Machine-learning estimates, not calculations

α-Al2O3, lithium–sodium complex (Li(Al)–Na(i))
functional: ML-estimated HSE06
remark: shallow levels aren't counted
E_c − ε(+/0): 7.23 eV

4H-SiC, silicon–vacancy complex (SiC–VC)
functional: ML-estimated HSE06
remark: shallow levels aren't counted
E_c − ε(+/0): 1.62 eV

monoclinic ZrHfO4 (space group Pc, no. 7), boron–phosphorus complex (BHf–PZr), chemically ordered alloy
functional: ML-predicted HSE06
remark: shallow levels aren't counted
E_c − ε(4−/5−): 0.1 eV